We used a machine-learned model to estimate what the named method would give for every value below; these are not calculations or measurements. Some random noise has been added.

System: a substitutional Mo impurity neighboring a substitutional P impurity (MoGe–PGe) in diamond-cubic germanium; functional: surrogate HSE06; E_bind (> 0 is attractive) for neutral defects: 1.34 eV.
Entry for the Zr2Si/Si (111) interface with an extra platinum atom between lattice sites (remark: an idealized interface): surrogate r2SCAN interfacial segregation energy = -2.1 eV.
Surrogate r2SCAN predicts the dopant segregation energy (positive if the dopant prefers the semiconductor interior to every interface site) for a single manganese interstitial in the interfacial region of Ga2O3/Ge (001) (remark: an idealized interface; a learned potential made the glass) to be -1.4 eV.
The surrogate r2SCAN data give the relaxed work of adhesion for a film of Au (111) on MgWO4 (010) with oxygen at a coverage of 2/3 ML at the interface (remark: not checked against measurements) as 0.0 J m-2.
In the case of gallium substituting for Si at the buried interface of Sc5Sn3-covered Si (001) (remark: an idealized interface), the segregation energy (negative when the best interface site is more stable than a site inside the semiconductor) from surrogate r2SCAN is -1.6 eV.
For reference, the surrogate r2SCAN segregation energy per dopant atom for the boron interstitial in the interfacial region of Re/SiGe (110) (remark: an idealized interface) is about -3.4 eV.
For the impurity-modified work of separation of MgO (001) covered first with hydrogen at a dose of 2.5e14 cm^-2 and then with Cr (110) (remark: this method failed a lab check: a work of adhesion's change between two substrates), surrogate r2SCAN+rVV10 yields 0.8 J m-2.
The surrogate HSE06 prediction for the binding energy for neutral pair from neutral constituents (isolated defects minus complex) of the S interstitial complexed with the Fe interstitial in cassiterite (tin(IV) oxide) is 1.98 eV.
Based on surrogate HSE06, the binding energy (positive if they attract) (between neutral defects) for Ag on Ga's site next to N on Sb's site in zinc-blende GaSb (F-43m) is estimated at about 0.35 eV.
Surrogate HSE06 predicts the binding energy E_b (neutral defects, > 0 is attractive) for C on Si's site next to Zn on Si's site in zinc-blende SiGe (F-43m, an ordered alloy) to be 0.33 eV.
For interstitial aluminum at an interface site in the Yb3Ge5/SiGe (001) stack (remark: an idealized interface), we find the surrogate r2SCAN dopant segregation energy (best interface site relative to the semiconductor interior, negative if the interface is preferred) to be -3.83 eV.
Modelling Cu (001)/ZrO2-terminated BaZrO3 (001) with 13.6 boron atoms per square nanometre between film and substrate (remark: this method failed a lab check: a work of adhesion's change between two substrates) with surrogate r2SCAN+rVV10, one finds that the relaxed work of adhesion is about 1.60 J m-2.
[surrogate HSE06] The total binding energy for a vacancy whose nearest neighbours include two Al and two S in diamond-cubic Ge (Fd-3m) (remark: all defects neutral) is 5.1 eV.
Within the surrogate r2SCAN approximation, the best-site segregation energy (interface minus semiconductor interior) for bismuth substituting for Ge at the boundary between Ge (111) and a film of HfC (remark: an idealized interface) takes the value -1.5 eV.
System: In (101) on Al-terminated AlB2 (0001) with an amount of fluorine equivalent to 1/4 ML trapped beneath the film (remark: this method has passed no lab check, and failed one on pairs that react); functional: surrogate r2SCAN+rVV10; film-substrate work of separation (including relaxation, with the impurity remaining on the surface where it is more stable): about 0.6 J m-2.
The surrogate r2SCAN data give the relaxed separation work for the Mg (0001)-on-MgO (001) interface carrying an amount of aluminum equivalent to 1.11 ML (remark: not checked against measurements) as 0.4 J m-2.
